triclinic Ag1 B1 Ba1 F6 (P1, no. 1) by ML-r2SCAN shifted to the HSE06 gap → direct absorption at 589 nm 0.0 per μm
Cu3U2O8(OH)2 (P-1) by ML-r2SCAN shifted to the HSE06 gap → direct absorption at 589 nm 0.0 per μm